A fitted model's guesses for known or invented materials (not simulated directly)

With ML-r2SCAN, we obtain for ThCdAg3F9 [P21] (remark: without LO-TO splitting) an ω$_{max}$(Γ) of 480 1/cm.